Estimated by a model fitted to DFT

## film of In (101) on B-type pentoxide-type Ta2O5 (110)
ML-predicted r2SCAN+rVV10 results
remark: this method failed a lab check: a work of adhesion's change between two substrates
work of separation: 0.82 J/m2

## Ta2C (0001) (P-3m1)/RuB2 (110) (Pmmn) interface
ML-predicted r2SCAN+rVV10 results
work of separation: 5.77 J/m2

## LaGa2 (0001) (P6/mmm)/PbF2 (111) (Fm-3m) interface
ML-predicted r2SCAN+rVV10 results
remark: this method failed a lab check: work of separation
work of separation: 1.98 J/m2

## Pm-3m Pd3Sn(110) on P4/mbm V3B2(100)
ML-predicted r2SCAN+rVV10 results
work of separation: 4.54 J/m2

## LaSn3 (111) (Pm-3m)/Ni2In3 (0001) (P-3m1) interface
ML-predicted r2SCAN+rVV10 results
work of separation: 1.56 J/m2

## AgAlTe2 (101) (I-42d)/GeTe (111) (Fm-3m) interface
ML-predicted r2SCAN+rVV10 results
work of separation: 0.46 J/m2

## FeNi3 (111) (Pm-3m)/HoRh (111) (Pm-3m) interface
ML-predicted r2SCAN+rVV10 results
work of separation: 3.54 J/m2

## MgPd (111) (Pm-3m)/Mg4Nb2O9 (0001) (P-3c1) interface
ML-predicted r2SCAN+rVV10 results
remark: this method failed a lab check: work of separation
work of separation: 1.36 J/m2

## HfN (100) (Fm-3m)/LaSn3 (100) (Pm-3m) interface
ML-predicted r2SCAN+rVV10 results
work of separation: 1.66 J/m2

## P6/mmm HfB2(11-20) on Fddd InOF(011)
ML-predicted r2SCAN+rVV10 results
remark: this method failed a lab check: work of separation
work of separation: 2.32 J/m2

## P6/mmm ZrB2(10-11) on Pnnm InS(010)
ML-predicted r2SCAN+rVV10 results
remark: this method failed a lab check: work of separation
work of separation: 2.25 J/m2

## P4/nmm TmOI(001) on P4/nmm WO3(001)
ML-predicted r2SCAN+rVV10 results
work of separation: 0.2 J/m2